{"formula": "amorphous La2O3-doped SiO2 (2 mol% La2O3)", "xc": "an ML model of a learned potential", "density ρ [g cm⁻³]": 2.33}
{"formula": "amorphous SiO2-Y2O3-Al2O3 (16.3 mol% Y2O3 and 14.4 mol% Al2O3, balance SiO2)", "xc": "an ML model of a learned potential", "density ρ [g cm⁻³]": 3.12}
{"formula": "amorphous Ta2O5/Y2O3-doped SiO2 (9.5 mol% Ta2O5 and 2.2 mol% Y2O3)", "xc": "an ML model of a learned potential", "density ρ [g cm⁻³]": 3.13}
{"formula": "amorphous Si0.89Y0.11O1.03N0.61", "xc": "an ML model of a learned potential", "density ρ [g cm⁻³]": 2.92}
{"formula": "melt-quenched amorphous Al–La–O–N (22.5 at.% Al, 20.8 at.% La, 40.3 at.% O and 16.4 at.% N)", "xc": "an ML model of a learned potential", "density ρ [g cm⁻³]": 4.85}
{"formula": "amorphous Al2O3-SiO2-Sc2O3 (41.3 mol% SiO2 and 8.7 mol% Sc2O3, balance Al2O3)", "xc": "an ML model of a learned potential", "density ρ [g cm⁻³]": 2.81}
{"formula": "amorphous Al81Sr11Se8 oxide", "xc": "an ML model of a learned potential", "density ρ [g cm⁻³]": 3.23}
{"formula": "amorphous Ga73Si27 oxide", "xc": "an ML model of a learned potential", "density ρ [g cm⁻³]": 3.61}
{"formula": "amorphous Sr79Ge21 oxide", "xc": "an ML model of a learned potential", "density ρ [g cm⁻³]": 4.30}
{"formula": "melt-quenched amorphous Si–Al–Sc–O–N (24.1 at.% Si, 7.3 at.% Al, 5.1 at.% Sc, 57.2 at.% O and 6.4 at.% N)", "xc": "an ML model of a learned potential", "density ρ [g cm⁻³]": 2.58}
{"formula": "amorphous Al41La31Si20Mg8 oxide", "xc": "an ML model of a learned potential", "density ρ [g cm⁻³]": 4.07}
{"formula": "amorphous Al2O3-doped TeO2 (8.7 mol% Al2O3)", "xc": "an ML model of a learned potential", "density ρ [g cm⁻³]": 4.48}